CaB$_2$Se$_2$S$_2$ [Cccm, No. 66] / ML-r²SCAN / ε(0) 9.6